Rough figures, taken from calculations and perturbed at random.

The approximate r²SCAN number for the binding energy (positive if they attract) (S_As(+1) + S_As(+1) → S_As–S_As(+2)) of S replacing As complexed with S replacing As (S_As–S_As) in CuAu-I ordered GaInAs2 (an ordered alloy) is 0.30 eV.
Within approximate r²SCAN, the segregation energy (from the interior of Si) for the Si0.75Ge0.25/Si(110) heterostructure with an interfacial Ge or Si atom replaced by Pb (0.6×10¹⁴ per cm²) (remark: the alloy is an ordered stand-in) comes to about 0.0 eV.
With the approximate r²SCAN with HSE06 band edges functional, the hole barrier for a PtBi/Si (001) stack (remark: this method failed its lab check) works out to 0.1 eV.
For cubic CuCl (100) on a tetragonal BaO2 (001) substrate, we find the approximate r²SCAN+rVV10 with HSE06 band edges conduction offset (film less substrate) to be -1.07 eV.
We report the approximate r²SCAN+rVV10 with HSE06 band edges electron barrier from the lower sheet into the upper for 1L-MoTe2/1L-PtO2 as about 0.84 eV.
The approximate r²SCAN result for the migration barrier (in all three dimensions) of migration of the In_Ga–V_Ga pair in gallium phosphide (GaP) (F-43m, No. 216, zinc-blende, triply negative) (remark: The r2SCAN search in 216 sites also met a path whose top is at only about 2.1 eV) is about 1.7 eV.
The approximate r²SCAN+rVV10 with HSE06 band edges value of the hole barrier for B2 HoRh (110) deposited on tetragonal PbTiO3 (100) (remark: this method failed a lab check: a barrier's change between two metals on one substrate; 4f levels left out) is about 2.43 eV.
Method: approximate HSE06+SOC; property: hole barrier from the first layer into the second; structure: the junction between GaAs1−xPx (x = 0.0625) and InxGa1−xP (x = 0.4375), pseudomorphic on GaAs(110); value: 0.4 eV.
